Calculated results with some random noise added

Calculations on the S-vacancy pair (SO–VO) in monoclinic hafnium oxide [#14] with approximate HSE06 (remark: a level of S_O–v_O may be missing) yield a pair binding energy (energy released on pairing) for S<sub>O</sub><sup>0</sup> + Va<sub>O</sub><sup>+1</sup> -> (S<sub>O</sub>–Va<sub>O</sub>)<sup>+1</sup> of 0.98 eV. Calculations on the F-Sn pair (FO–SnGa) in monoclinic gallium oxide with approximate HSE06 yield a trap depth E<sub>c</sub> − E<sub>t</sub> (+2/0) of 0.13 eV. Calculations on the Ge-Nb pair (GeZr–NbZr) in monoclinic zirconia with approximate HSE06 yield a pair binding energy (energy released on pairing) for Ge<sub>Zr</sub><sup>-2</sup> + Nb<sub>Zr</sub><sup>-1</sup> -> (Ge<sub>Zr</sub>–Nb<sub>Zr</sub>)<sup>-3</sup> of -0.14 eV.